Machine-learning estimates, not calculations

With estimated r2SCAN+rVV10, we obtain for Pm-3m NiAl(110) on I4/mmm NbGa3(112) an interface separation energy of 2.73 J/m2. Calculations on NbGa₃ (112) [I4/mmm] on a LuS (100) [Fm-3m] substrate with estimated r2SCAN+rVV10 yield an interface separation energy of 2.05 J/m2. Calculations on TaO₂ (100) [P4₂/mnm] on a TbZn (110) [Pm-3m] substrate with estimated r2SCAN+rVV10 yield an interface separation energy of 2.09 J/m2. Calculations on Ni(001) on PbF2(111) (fluorite structure) with estimated r2SCAN+rVV10 (remark: this method failed a lab check: a work of adhesion's change between two substrates) yield a work of interfacial separation per unit area of 0.97 J/m2. Calculations on Ba₃As₂O₈ (01-12) [R-3m] on an AlInP₂ (100) [P-4m2] [zincblende (110)] substrate with estimated r2SCAN+rVV10 yield an interface separation energy of 1.37 J/m2. Calculations on CuAl₂ (110) [I4/mcm] on a CdO (100) [Fm-3m] substrate with estimated r2SCAN+rVV10 (remark: this method failed a lab check: work of separation) yield an interface separation energy of 1.77 J/m2. Calculations on Cd (10-11) [P6₃/mmc] on a Sb₂Te (0001) [P-3m1] substrate with estimated r2SCAN+rVV10 yield an interface separation energy of 0.62 J/m2. With estimated r2SCAN+rVV10, we obtain for Pd₂₀Te₇ (01-12) [R-3] on a Pd₃Te₂ (010) [Cmcm] substrate an interface separation energy of 1.94 J/m2. With estimated r2SCAN+rVV10, we obtain for Ho (0001) [P6₃/mmc] on a CaAgAs (10-10) [P-62m] substrate (remark: this method failed a lab check: work of separation) an interface separation energy of 2.53 J/m2. With estimated r2SCAN+rVV10, we obtain for the Sc (0001)/Mn5Si3-type Ti₅Si₃ (10−10) interface (remark: this method has passed no lab check, and failed one on pairs that react) a work of interfacial separation per unit area of 3.26 J/m2. Calculations on the Pb (111)/orthorhombic perovskite-type YAlO₃ (010) interface with estimated r2SCAN+rVV10 (remark: this method failed a lab check: a work of adhesion's change between two substrates) yield a work of interfacial separation per unit area of 1.13 J/m2. With estimated r2SCAN+rVV10, we obtain for KAlF₄ (001) [P4/mbm] on a GaN (10-10) [P6₃mc] substrate an interface separation energy of 0.36 J/m2.